A fitted model's guesses for known or invented materials:

We ran ML-r²SCAN on the rhodium palladium boride RhPd3B2 in C2/m and found that its bulk modulus B is 201 GPa.
When Mg8Zn7Pd3 in Cm is calculated with ML-r²SCAN, the estimated band gap is 0.0 eV.
We ran ML-r²SCAN on AlBeCuS7Si2 in P61 and found that its estimated band gap is 2.3 eV.
We ran ML-r²SCAN on WGe2/Cd2SeTe(110) and found that its interfacial energy γ is 1.3 J m-2.